Properties predicted by machine learning for materials that may not exist (not simulated directly)

With ML-r²SCAN, we obtain for As1 Pd6 Se1 Zr2 (R-3m) (remark: probably metallic, and in good metals electrons carry most of the heat) a lower limit of lattice thermal conductivity of 0.679 W/(m·K).
With ML-r²SCAN, we obtain for Mg6TiO8 (magnesium titanium oxide) (C2/c) a lower limit of lattice thermal conductivity of 2.45 W/(m·K).
With ML-r²SCAN, we obtain for Sr2Ir3InGa4 (P-4m2) (remark: probably metallic, and in good metals electrons carry most of the heat) a lower limit of lattice thermal conductivity of 0.543 W/(m·K).
Calculations on Ba3Nb3In7Pd6 intermetallic (Fm-3m) with ML-r²SCAN (remark: probably metallic, and in good metals electrons carry most of the heat) yield a lower limit of lattice thermal conductivity of 0.526 W/(m·K).
With ML-r²SCAN, we obtain for TbNiAl intermetallic (P4/nmm) (remark: probably metallic, and in good metals electrons carry most of the heat) a lower limit of lattice thermal conductivity of 0.650 W/(m·K).
Calculations on Ca2Pt6Al intermetallic (P-3m1) with ML-r²SCAN (remark: probably metallic, and in good metals electrons carry most of the heat) yield a lower limit of lattice thermal conductivity of 0.632 W/(m·K).
Calculations on Mg2 Mn1 S6 Te1 (R3) with ML-r2SCAN+U yield a lower limit of lattice thermal conductivity of 0.86 W/(m·K).
Calculations on Ru5MnAl6 intermetallic (Immm) with ML-r²SCAN (remark: probably metallic, and in good metals electrons carry most of the heat) yield a lower limit of lattice thermal conductivity of 1.47 W/(m·K).
With ML-r²SCAN, we obtain for LaPdVSi2 (lanthanum palladium vanadium silicide) (I-4m2) (remark: probably metallic, and in good metals electrons carry most of the heat) a lower limit of lattice thermal conductivity of 0.95 W/(m·K).
With ML-r²SCAN, we obtain for Y4CuPd3 intermetallic (Cmmm) (remark: probably metallic, and in good metals electrons carry most of the heat) a lower limit of lattice thermal conductivity of 0.601 W/(m·K).
Calculations on scandium niobate (C2/c) with ML-r²SCAN yield a lower limit of lattice thermal conductivity of 1.54 W/(m·K).
With ML-r²SCAN, we obtain for NbPt6Ni intermetallic (P4/mmm) (remark: probably metallic, and in good metals electrons carry most of the heat) a lower limit of lattice thermal conductivity of 0.831 W/(m·K).
Calculations on C12H10PF3N2 (P-1) with ML-r2SCAN+rVV10 yield a lower limit of lattice thermal conductivity of 0.89 W/(m·K).
Calculations on Sc4CuS3 (scandium copper sulfide) (Cm) with ML-r²SCAN (remark: probably metallic, and in good metals electrons carry most of the heat) yield a lower limit of lattice thermal conductivity of 1.11 W/(m·K).
With ML-r²SCAN, we obtain for Ru4IrTi5 intermetallic (P4/mmm) (remark: probably metallic, and in good metals electrons carry most of the heat) a lower limit of lattice thermal conductivity of 1.25 W/(m·K).
Calculations on La6BiS5 (lanthanum bismuth sulfide) (C2/m) with ML-r2SCAN+rVV10 (remark: probably metallic, and in good metals electrons carry most of the heat) yield a lower limit of lattice thermal conductivity of 0.603 W/(m·K).